Calculated results with some random noise added

Calculations on the nearest-neighbour configuration of La substituting for Hf and the Al_Hf substitutional defect in polar orthorhombic HfO2 with approximate HSE06 (remark: the host may rearrange around Al_Hf–La_Hf(+1); the host may rearrange around Al_Hf–La_Hf(0)) yield a +1/0 level relative to the VBM of 0.2 eV.